Estimated by a model fitted to DFT

When Cmcm TiSi2(010) on Pm-3m PdCu3(100) is calculated with surrogate r²SCAN+rVV10, the work of separation W_sep is 4.28 J/m². We ran surrogate r²SCAN+rVV10 on Pm-3m MgAg(111) on P63/mmc K3Sb(0001) (remark: this method failed a lab check: work of separation) and found that its work of separation W_sep is 0.84 J/m².